Output of a DFT surrogate for real and hypothetical materials (not calculations).

With ML-r2SCAN+rVV10 with HSE06 band edges, we obtain for a monoclinic NbSe3 (10-1) contact to skutterudite CoSb3 (110) (remark: this method failed a lab check) an electron barrier of 0.65 eV. Calculations on the interface of Hg0.125Cd0.3125Mg0.5625S0.75Te0.25 with AlAsSb (31.25% Sb) grown on GaAs(001) with ML-HSE06 + spin-orbit coupling (remark: this method failed a lab check) yield a hole barrier from the first layer into the second of -1.01 eV. With ML-r2SCAN+rVV10, we obtain for BiHfSe (space group P3m1) a plasma frequency of 4.88 eV. Calculations on Li7Si2B18 (space group Amm2) with ML-r2SCAN yield a formation energy of -0.20 eV/atom. Calculations on Ca3MgO8Si2 (space group Pc) with ML-r2SCAN yield a bulk modulus of 100 GPa. With ML-r2SCAN+rVV10, we obtain for the hexagonal La (0001)/α-GaF3 (10-14) interface, coincidence cell 2 (remark: this method failed a lab check) a work of separation of 3.02 J/m². With ML-r2SCAN+U, we obtain for Mg3Mn2O16W2Zn5 (space group P21/c) a mean electron effective mass of 1.53 m_e. Calculations on bilayer IrI2 with ML-r2SCAN+rVV10 (remark: this method failed a lab check) yield a work of separation of 0.278 J/m². Calculations on the (Pd_Ti + Ti_Pd) defect complex in GePdTi (space group Pnma) (charge: 0) with ML-r2SCAN yield an energy to exchange two nearby atoms of 1.85 eV. Calculations on the (10-11) surface of Tl3PbAl7S13 (space group R3c) (from the bulk band edges) with ML-HSE06 yield an ionization energy of 6.66 eV. Calculations on non-crystalline (La2O3)0.399(SiO2)0.601 with ML-r2SCAN (remark: a learned potential made the glass) yield a formation energy of -3.43 eV/atom. Calculations on LiNi3O4 (space group P-1) with ML-r2SCAN yield a phonon-limited resistivity at 300 K of 45.1 μΩ cm.